| Crystal | Theory | Remark | ε(0) |
|---|---|---|---|
| amorphous Si82Al18 oxynitride with 43% N | ML-r2SCAN meta-GGA | a learned potential made the glass | 6.6 |
| amorphous Ge-Se-Te (31 at.% Se and 29 at.% Te, balance Ge) | ML-r2SCAN meta-GGA | a learned potential made the glass | 19 |